Q: What does ML-HSE06 give for Bi2SO5 (P-1)?
A: The predicted band gap is 3.05 eV.

Task: estimate the ML-r2SCAN result for amorphous SiO2/HfO2 with an oxide layer of 50% Pr and 50% Pa (remark: a learned potential made the glass; this method failed a lab check; the HfO2 is largely crystalline).
Answer: ΔVt -0.316 V

Task: estimate the ML-r2SCAN result for the Al_In + In_Al antisite pair in ordered In0.5Al0.5N (Pmc2_1, orthorhombic) (charge: 0).
Answer: site-exchange energy for two neighboring atoms 0.12 eV

Task: estimate the ML-r2SCAN on a learned potential's paths result for copper diffusion via vacancies in CuTe2 (Pa-3, cubic) (path: the easiest).
Answer: migration barrier 0.94 eV